According to ML-r2SCAN with HSE06 band edges, Au2Pb in contact with In2AsP (001) (remark: this method failed a lab check) has a Φ_Bp of 0.69 eV.

At the ML-r2SCAN with HSE06 band edges level, InBi in contact with β-Ga2O3 (100) (remark: this method failed a lab check) shows a Φ_Bp of 3.57 eV.

According to ML-r2SCAN with HSE06 band edges, Ag3In in contact with 6H-SiC (000-1) (remark: this method failed a lab check) has a Φ_Bp of 0.70 eV.

At the ML-r2SCAN with HSE06 band edges level, Au2Bi in contact with ZnO (000-1) (remark: this method failed a lab check) shows a Φ_Bp of 1.99 eV.

At the ML-r2SCAN with HSE06 band edges level, TiAl3 on InGaP2(001) (remark: this method failed a lab check) shows a Φ_Bp of 1.09 eV.

According to ML-r2SCAN with HSE06 band edges, Rh3Se8 in contact with Ge (110) (remark: this method failed a lab check) has a Φ_Bp of 0.18 eV.

According to ML-r2SCAN with HSE06 band edges, Au3Cu on CdSe(000-1) (remark: this method failed a lab check) has a Φ_Bp of 1.08 eV.

According to ML-r2SCAN with HSE06 band edges, ErPt3 in contact with 6H-SiC (0001) (remark: this method failed a lab check; 4f levels left out) has a Φ_Bp of 1.51 eV.